Surrogate-model predictions

{"formula": "TiN(001)/IrSi(011)", "xc": "surrogate r2SCAN+rVV10", "remark": "this method has passed no lab check, and failed one on pairs that react", "work of separation [J/m²]": 2.09}
{"formula": "P42/mnm MoO2(101) on Fd-3m C(110)", "xc": "surrogate r2SCAN+rVV10", "remark": "this method failed a lab check: work of separation", "work of separation [J/m²]": 2.85}
{"formula": "Fm-3m Yb(111) on I4/mmm Sr2ZnN2(001)", "xc": "surrogate r2SCAN+rVV10", "remark": "this method failed a lab check: work of separation", "work of separation [J/m²]": 0.97}
{"formula": "Ta2Si(112) [I4/mcm]/WC(11-20) [P-6m2] junction", "xc": "surrogate r2SCAN+rVV10", "work of separation [J/m²]": 5.56}
{"formula": "TaN(11-20) [P-6m2]/CoSi2(111) [Fm-3m] junction", "xc": "surrogate r2SCAN+rVV10", "work of separation [J/m²]": 3.13}
{"formula": "RbTmS2(0001) [R-3m]/Ba2NF(01-12) [R-3m] junction", "xc": "surrogate r2SCAN+rVV10", "work of separation [J/m²]": 1.34}
{"formula": "P-3m1 TiTe2(0001) on Pm-3m TbZn(100)", "xc": "surrogate r2SCAN+rVV10", "work of separation [J/m²]": 1.9}
{"formula": "Nb(110) [Im-3m]/CaIn2P2(0001) [P6_3/mmc] junction", "xc": "surrogate r2SCAN+rVV10", "remark": "this method failed a lab check: work of separation", "work of separation [J/m²]": 2.42}
{"formula": "Ca(110) [Fm-3m]/Ba2ZnAs2(110) [Ibam] junction", "xc": "surrogate r2SCAN+rVV10", "remark": "this method failed a lab check: work of separation", "work of separation [J/m²]": 0.82}
{"formula": "Pmmn CuTe(001) on Pnma GeS(100)", "xc": "surrogate r2SCAN+rVV10", "remark": "this method failed a lab check: work of separation", "work of separation [J/m²]": 0.33}
{"formula": "Pm-3m PbTiO3(100) on Pnma BaI2(100)", "xc": "surrogate r2SCAN+rVV10", "work of separation [J/m²]": 0.36}
{"formula": "I4/mcm CoSn2(101) on P-3m1 Ta2C(10-10)", "xc": "surrogate r2SCAN+rVV10", "work of separation [J/m²]": 3.75}